Estimates, from a fitted model

For each compound: ML-estimated Debye temperature [K]; ML-estimated thermal conductivity [W/mK]
KV₁.₈₄Mo₀.₁₆O₅ is 360 1.94
Bi2 Mg1 Rh2 Zr1 is 214 1.48
Al0.52Ga0.48P is 473 33.0
Y₀.₁₅Tb₀.₈₅NiGe is 325 10.8
CdI is 123 0.74
Co2 Ho1 Nb9 is 301 14.5
Ag1 Cd1 Sb1 is 166 13.5
Al13 La3 Pt4 is 380 22.1
As1 La1 Pt1 is 238 2.10
In₀.₀₅Ga₀.₉₅ is 269 42.4
CuRh₂Se₃.₆Te₀.₄ is 194 1.70
Au₀.₃₇Zn₀.₆₃Te₂ (P3̄m1) is 177 1.02
Ni₀.₈₅V₁.₉₈Mn₀.₀₂Se₄ (C2/m) is 271 2.41
Ag5 Ge2 Hf1 is 231 13.3
Bi₄S₀.₄₅Se₂.₅₅ is 158 0.61
Mn3Si2Se6 is 200 3.07
Nb2 Sc1 Sn1 is 265 13.7
Fe2 S7 Ta3 is 295 2.85
Co1 Na1 S1 is 316 3.12
Re0.36Mo0.64 is 380 24.1
K0.2375Cs0.7125Ni1.86Se2 is 164 2.23
B2 P1 Sb1 is 611 113
V₀.₈₂Ti₀.₁₈O₂ (P2₁/c) is 564 2.38
Li1 O1 S1 Sc1 is 500 4.97